{"compound": "Ru2SrSiP", "space_group": "I4mm", "method": "ML-DFT (r2SCAN)", "elastic stiffness C66 [GPa]": 118.5}
{"compound": "TiSc2Hf2P4", "space_group": "I-42m", "method": "ML-DFT (r2SCAN)", "elastic stiffness C66 [GPa]": 104.8}
{"compound": "Nb3Ta2Zr3", "space_group": "Immm", "method": "ML-DFT (r2SCAN)", "elastic stiffness C66 [GPa]": 32.8}
{"compound": "PtPd6Ca", "space_group": "P4/mmm", "method": "ML-DFT (r2SCAN)", "elastic stiffness C66 [GPa]": 59.7}
{"compound": "Fe3Al4TiB16", "space_group": "Cmcm", "method": "ML-DFT (r2SCAN)", "elastic stiffness C66 [GPa]": 185.2}
{"compound": "BiGaAs2O8", "space_group": "I-4m2", "method": "ML-DFT (r2SCAN)", "elastic stiffness C66 [GPa]": 17.9}
{"compound": "Pd3AgGaSc4", "space_group": "Amm2", "method": "ML-DFT (r2SCAN)", "elastic stiffness C66 [GPa]": 46.4}
{"compound": "As", "space_group": "Cmmm", "method": "ML-r2SCAN+rVV10", "elastic stiffness C66 [GPa]": 14.6}